Approximate values from a learned model for materials that may not exist (not first-principles results).

ML-HSE run on amorphous Si61Al29Ta10 oxynitride with 11% N (remark: a learned potential made the glass) finished: predicted gap with tail states = 4.39 eV
ML-r2SCAN+rVV10 with HSE06 band edges run on Te₂O₅ (001) on top of MoSe₂ (0001) finished: valence offset (film less substrate) = -2.78 eV
ML-r2SCAN+rVV10 with HSE06 band edges run on Fm-3m CsH(110) on I4/mmm SrO2(001) finished: valence offset (film less substrate) = 1.59 eV
ML-r²SCAN run on Cs₂CO₃(001) surface (P2₁/c) finished: surface energy = 0.20 J/m2
ML-r²SCAN run on ThAgSi (P6₃/mmc), neutral Th-site vacancy (V_{Th}), Th-rich chemical potentials finished: formation energy = 3.32 eV
ML-r2SCAN+rVV10 run on amorphous Hf54Al27Zr19 oxide (remark: a learned potential made the glass) finished: density = 7.37 g/cm³
ML-RPBE run on Zr₃Se(100) surface (Pm) finished: adsorption energy of CH3 by RPBE = -0.14 eV
ML-r²SCAN run on NbFeOs(100) surface (Ama2) finished: work function = 4.22 eV
ML-r²SCAN run on LaHSe(0001) surface (P6̄m2) finished: ionization potential = 5.78 eV
an ML model of a learned potential run on amorphous Si51Y25Sc24 oxide finished: density = 3.39 g/cm³
ML-r2SCANh run on Mg₁₁BePuSi₁₁As₂₄ (P1) finished: formation energy = -0.46 eV/atom
ML-r2SCAN+rVV10 run on Nb₃CoSe₈ bilayer (remark: this method failed a lab check) finished: work of separation = 0.355 J/m²
ML-r2SCAN+rVV10 run on Ta(110) on SrHfO3(001) (orthorhombic perovskite structure) (remark: this method failed a lab check) finished: work of separation = 2.15 J/m²
an ML model of a dielectric-dependent hybrid + SOC run on junction between SrZrₓTi₁₋ₓO₃ (x = 0.5) and LaScO₃ (substrate: LaAl₀.₇₅Sc₀.₂₅O₃(001)) (remark: this method failed a lab check) finished: hole barrier from the first layer into the second = -0.25 eV
ML-r2SCAN+rVV10 with HSE06 band edges run on Ru (0001)/SnO₂ (100) finished: electron barrier = 0.06 eV
ML-r2SCAN+rVV10 run on K₂Bi₄S₇(110) surface (C2/c) finished: ionization potential = 5.00 eV
ML-r²SCAN run on Na₁₂GaIr₃PdF₃₁(110) surface (Immm) finished: surface energy = 0.35 J/m2
ML-r²SCAN run on Hf₂Ga₃/AlGaSb₂ (001) metal-semiconductor junction finished: interface energy = 0.95 J/m²
ML-r²SCAN run on amorphous germanium-silicon-tellurium (26 at.% Ge, 36 at.% Si and 38 at.% Te) (remark: a learned potential made the glass) finished: static dielectric constant = 17.5
ML-r2SCAN+rVV10 run on amorphous Al₂₃.₈Ge₁₃.₇Si₂.₈O₄₁.₈N₁₇.₉ (remark: a learned potential made the glass) finished: Young's modulus = 148 GPa
ML-r2SCAN+rVV10 with HSE06 band edges run on Pt₂Si (101) on top of RbNdS₂ (0001) (remark: this method failed a lab check; 4f levels left out) finished: electron barrier = 2.86 eV
ML-r²SCAN run on Ca3Ta on amorphous HfO2 (remark: a learned potential made the glass) finished: unrelaxed work of separation = 2.95 J/m²
ML-r2SCAN+rVV10 with HSE06 band edges run on Ge (100) on top of InN (0001)A finished: valence offset (film less substrate) = 1.31 eV
ML-r²SCAN run on YBeGe(010) surface (Cmcm) finished: work function = 2.73 eV
ML-r²SCAN run on Rb₂HfTe₃O₁₂ (R3̄m) finished: electron effective mass = 0.45 m_e
ML-GGA-PBEsol run on ordered Sc₂AgTe₂.₆₂₅Se₀.₃₇₅ (I4/mmm) finished: resistivity at 300 K = 68 μΩ cm
ML-r²SCAN run on AuAl₂/InAlP₂ (001) metal-semiconductor junction finished: interface energy = 0.81 J/m²
ML-r²SCAN run on Ru₆Si₃Bi (Amm2) finished: predicted band gap = 0.00 eV
ML-r²SCAN run on LaPdGa₅ (P4/mmm) finished: predicted band gap = 0.00 eV
ML-r²SCAN run on MgLaCo₂ (P4/mmm) finished: formation energy = 0.14 eV/atom
ML-r2SCAN+U run on Li₂Co₄SbPF₁₆ (R3m) finished: formation energy = -2.47 eV/atom
ML-r2SCAN+rVV10 run on Sr6Si6Se16S (P63/mmc) (remark: without LO-TO splitting) finished: highest zone-center phonon = 549 cm-1